Calculated results with some random noise added

wurtzite GaN [P63mc], Al on Ga's site next to Li on Ga's site
functional: approximate HSE06
Eb (Fermi level at the conduction band minimum, positive = bound): 0.19 eV

bixbyite indium oxide, hydrogen interstitial defect next to zirconium at the indium position (H_{i}–Zr_{In})
functional: approximate HSE06
Eb ((Zr_{In}–H_{i})•• from Zr_{In}• + H_{i}•, positive = bound): -0.3 eV

hexagonal lanthanum oxide, yttrium at the lanthanum position next to aluminum at the lanthanum position (Y_{La}–Al_{La})
functional: approximate HSE06
remark: the host may rearrange around Al_La–Y_La(+1)
Eb ((Al_{La}–Y_{La})• from Al_{La}• + Y_{La}×, positive = bound): -0.52 eV

diamond cubic Si [Fd-3m], S on Si's site next to Sn on Si's site
functional: approximate HSE06
Eb ((S_{Si}–Sn_{Si})• from S_{Si}• + Sn_{Si}×, positive = bound): -0.08 eV

rhombohedral lanthanum aluminate [R-3c, rhombohedral], hafnium at the aluminum position next to hafnium at the aluminum position (Hf_{Al}–Hf_{Al})
functional: approximate HSE06
Eb ((Hf_{Al}–Hf_{Al})•• from Hf_{Al}• + Hf_{Al}•, positive = bound): 0.21 eV

zircon-type ZrSiO4, hydrogen interstitial defect next to a vacancy on the oxygen sublattice (H_{i}–V_{O})
functional: approximate HSE06
remark: the atom fills the vacancy
(+1/-1) level relative to the valence band maximum: 5.72 eV

TiSi2 [Fddd], Mn migration by the vacancy mechanism, C54, on Ti's site, paired with a vacancy of Ti
functional: approximate r²SCAN
energy barrier for migration along [0 1 1]: 3.96 eV

low quartz (silica), tin at the silicon position next to carbon at the oxygen position (Sn_{Si}–C_{O})
functional: approximate HSE06
Eb ((C_{O}–Sn_{Si})× from C_{O}× + Sn_{Si}×, positive = bound): 0.57 eV

GeO2 [P3121], La migration by the interstitial mechanism, α-quartz, charge +3
functional: approximate HSE06
energy barrier for migration along [0 0 1]: 0.93 eV

4H-silicon carbide, oxygen interstitial defect next to gallium at the silicon position (O_{i}–Ga_{Si})
functional: approximate HSE06
(-1/-3) level relative to the valence band maximum: 2.7 eV

HfZrO4 [Pc], Si on Hf's site next to interstitial O, an ordered alloy
functional: approximate HSE06
Eb ((Si_{Hf}–O_{i})× from Si_{Hf}× + O_{i}×, positive = bound): 0.59 eV

rock salt magnesium oxide, migration of the Zn_{Mg}–V_{Mg} pair, q = -2
functional: approximate r²SCAN
remark: 1 of the search's elastic bands or relaxations gave no result, which could hide a lower path
E_mig for 3D diffusion: 1.99 eV

baddeleyite (zirconia), fluorine interstitial defect next to germanium at the zirconium position (F_{i}–Ge_{Zr})
functional: approximate HSE06
remark: Ge_Zr–F_i can rearrange into a lower defect; the host may rearrange around F_i(0); F_i can rearrange into a lower defect
Eb ((Ge_{Zr}–F_{i})× from Ge_{Zr}× + F_{i}×, positive = bound): 0.71 eV

α-beryllium oxide, vacancy on the beryllium sublattice next to lithium at the beryllium position (V_{Be}–Li_{Be})
functional: approximate HSE06
remark: Li_Be–v_Be can rearrange into a lower defect
acceptor ionization energy (0/-1): 1.55 eV

corundum alumina, chlorine diffusing interstitially, q = +1
functional: approximate HSE06
E_mig for 3D diffusion: 1.66 eV

diamond (carbon), monovacancy next to substitutional sulfur (V_{C}–S_{C})
functional: approximate HSE06
Eb ((S_{C}–V_{C})′′ from S_{C}× + V_{C}′′, positive = bound): 9.84 eV

bulk 2H-tungsten diselenide, zirconium diffusing interstitially, q = +2, unpaired electrons: 2
functional: approximate r²SCAN
remark: r2SCAN's barrier changed by -0.15 eV from the smaller supercell to the larger, so it may not be converged in the cell's size
E_mig within the (0 0 1) plane: 0.6 eV

bcc tantalum, nitrogen diffusing interstitially
functional: approximate r²SCAN
E_mig for 3D diffusion: 1.6 eV

polar orthorhombic hafnium oxide, bromine diffusing interstitially, q = +1
functional: approximate HSE06
energy barrier for migration along [1 0 0]: 0.81 eV

monoclinic gallium oxide, oxygen self-interstitial next to titanium at the gallium position (O_{i}–Ti_{Ga})
functional: approximate HSE06
Eb (neutral pair from neutral constituents, positive = bound): 0.86 eV

diamond-cubic germanium, migration of the B_{Ge}–V_{Ge} pair, q = -1
functional: approximate r²SCAN
remark: At the lowest form or the saddle a carrier is only weakly bound, and spreads over much of the supercell
E_mig for 3D diffusion: 2.38 eV

zinc blende ZnS, lithium diffusing interstitially, q = +1
functional: approximate r²SCAN
E_mig for 3D diffusion: 0.84 eV

orthorhombic disilicon dinitride oxide, titanium diffusing interstitially, q = +2, unpaired electrons: 2
functional: approximate HSE06
energy barrier for migration along [0 0 1]: 1.19 eV

zinc-blende GaAs [F-43m], Mg on Ga's site next to interstitial H
functional: approximate HSE06
Eb ((Mg_{Ga}–H_{i})′′ from Mg_{Ga}′ + H_{i}′, positive = bound): -0.13 eV

CaF2 [Fm-3m], La on Ca's site next to a vacancy of Ca
functional: approximate HSE06
remark: at or just beyond a band edge in HSE06
(-1/-2) level relative to the valence band maximum: 9.49 eV

hexagonal boron nitride, oxygen at the nitrogen position next to magnesium at the boron position (O_{N}–Mg_{B})
functional: approximate HSE06
(+1/0) level relative to the valence band maximum: 1.63 eV

zinc blende indium phosphide, vacancy on the phosphorus sublattice next to silicon at the indium position (V_{P}–Si_{In})
functional: approximate HSE06
(+3/+2) level relative to the valence band maximum: 0.57 eV

InGaZnO4 [P2/m], vacancy of Ga next to a vacancy of O, an ordered alloy
functional: approximate HSE06
remark: the host may rearrange around v_Ga–v_O(+2); a lower state of v_Ga–v_O(+2) may be missing; the host may rearrange around v_Ga(0); v_Ga can rearrange into a lower defect
Eb ((V_{Ga}–V_{O})•• from V_{Ga}× + V_{O}••, positive = bound): 1.22 eV

β-silicon nitride, vacancy on the silicon sublattice next to hafnium at the silicon position (V_{Si}–Hf_{Si})
functional: approximate HSE06
remark: Hf_Si–v_Si(0) can rearrange into a lower defect; the host may rearrange around Hf_Si–v_Si(0); the host may rearrange around Hf_Si–v_Si(-1); Hf_Si–v_Si can rearrange into a lower defect
acceptor ionization energy (0/-1): 1.23 eV